ML-r2SCAN+rVV10 with HSE06 band edges predicts that the La self-interstitial (La_i) in La3YBi6Te6S9 [P-1, #2] (at the allowed chemical potentials that minimize its formation energy) (remark: further charges may be stable) has an energy of defect formation with the Fermi level at the gap centre of 2.03 eV.

ML-r2SCAN+rVV10 gives the BaSiO3(001) [P2_12_12_1]/W(110) [Im-3m] interface (remark: this method failed a lab check) a work of separation of 1.24 J m-2.